Rough figures, taken from calculations and perturbed at random.

At the approximate HSE06 level, the energy change on moving the impurity from bulk germanium to the interface for F in an interfacial interstitial site of the Si0.5Ge0.5/Ge(001) heterostructure (1.55 x 10^14 cm^-2) (remark: the alloy is an ordered stand-in) is about -0.25 eV.
As for Se in place of Ge or Si at the interface of Si0.5Ge0.5 on Si(110) (1.19×10¹⁴ per cm²) (remark: the alloy is an ordered stand-in), the energy change on moving the impurity from bulk silicon to the interface with approximate HSE06 comes out at about 0.0 eV.
If you need the segregation energy from bulk In0.5Al0.5As for an interfacial Fe impurity occupying the Al, Ga or In site in the In0.5Al0.5As-on-In0.5Ga0.5As(001) heterostructure (1.44 x 10^14 cm^-2), approximate r²SCAN gives -0.13 eV.
Question: For In in place of Ge or Si at the interface of Si0.5Ge0.5 on Si(111) (0.65×10¹⁴ per cm²) (remark: the alloy is an ordered stand-in), what is the energy change on moving the impurity from bulk silicon to the interface in approximate r²SCAN? Answer: -0.1 eV.
What does approximate r²SCAN give for the segregation energy from bulk Si0.5Ge0.5 of substitutional P on Ge or Si sites at the Si0.5Ge0.5/Si(001) interface (0.84 x 10^14 cm^-2) (remark: the alloy is an ordered stand-in)? -0.1 eV.
For substitutional Mg on Ge or Si sites at the Si0.5Ge0.5/Ge(001) interface (1.55 x 10^14 cm^-2) (remark: the alloy is an ordered stand-in), we find the approximate HSE06 segregation energy from bulk Si0.5Ge0.5 to be -0.4 eV.
Method: approximate r²SCAN; property: segregation energy from bulk Si0.75Ge0.25; structure: interstitial lithium at the interface of silicon grown on (001)-oriented Si0.75Ge0.25 (0.83 x 10^14 cm^-2) (remark: the alloy is an ordered stand-in); value: 0.0 eV.
In the case of substitutional S on Ge or Si sites at the Si0.5Ge0.5/Ge(001) interface (1.55 x 10^14 cm^-2) (remark: the alloy is an ordered stand-in), the energy change on moving the impurity from bulk germanium to the interface from approximate HSE06 is -0.2 eV.
Checked the approximate r²SCAN segregation energy from bulk In0.5Ga0.5P for Ge in place of Al, Ga or In at the interface of In0.5Al0.5P on In0.5Ga0.5P(001) (0.78×10¹⁴ per cm²) and got 0.0 eV.
In the approximate r²SCAN description of Zn_Si at the GaP/Si(001) heterointerface (1.69 x 10^14 cm^-2), the energy change on moving the impurity from bulk silicon to the interface is about -0.84 eV.
The segregation energy from bulk In0.5Ga0.5As for Zn replacing Ga or In at the interface of In0.5Ga0.5As grown on InP(001) (1.43 x 10^14 cm^-2), according to approximate HSE06, is 0.0 eV.
Within the approximate HSE06 approximation, the segregation energy from bulk Al0.25Ga0.75As for Si replacing Al or Ga at the interface of Al0.25Ga0.75As grown on GaAs(001) (1.56 x 10^14 cm^-2) takes the value 0.03 eV.
What does approximate HSE06 give for the segregation energy from bulk Al0.25Ga0.75N of B replacing Al or Ga at the interface of Al0.25Ga0.75N grown on GaN(0001) (2.85 x 10^14 cm^-2)? about 0.00 eV.
